Surrogate-model predictions

[estimated r2SCAN+rVV10] P63/mmc Ru(10-10) on Pm-3m AuZn(100): work of interfacial separation = 3.79 J m⁻²